These calculated values have been blurred a little, so none is exact.

Note on Be in place of Al or Ga at the interface of Al0.5Ga0.5As on GaAs(001) (1.56×10¹⁴ per cm²): energy change on moving the impurity from the main interface site to the gallium site in the eighth atomic layer of GaAs with approximate r2SCAN meta-GGA is -0.02 eV.
We consider Cu migration by the interstitial mechanism in HfO2 (Pca21, polar orthorhombic, charge +1), for which the approximate HSE06 hybrid DFT migration barrier Em in the [0 0 1] direction is about 0.87 eV.
Turning to tungsten-vacancy-assisted migration of tungsten-site gallium in W, the approximate r2SCAN meta-GGA formation energy of a vacancy amounts to 3.15 eV.
According to approximate HSE06 hybrid DFT, the metastable transition level ε(+5/+4) measured from the VBM for a defect pair of a tin dopant on a hafnium site and a nitrogen interstitial in monoclinic HfO2 (P2_1/c, No. 14) (remark: Sn_Hf–N_i(+5) may not be converged) equals 0.8 eV.
Note that the approximate r2SCAN meta-GGA impurity transfer energy from bulk In0.5Ga0.5P to bulk In0.5Al0.5P for S in place of P at the interface of In0.5Al0.5P on In0.5Ga0.5P(001) (1.55×10¹⁴ per cm²) is -0.1 eV.
